Surrogate-model predictions

## GaAs (F-43m), Ba_Ga bound to a nearest-neighbour Ga vacancy, q = -4, zinc-blende
estimated HSE06 results
kinetic barrier to long-range diffusion: 2.49 eV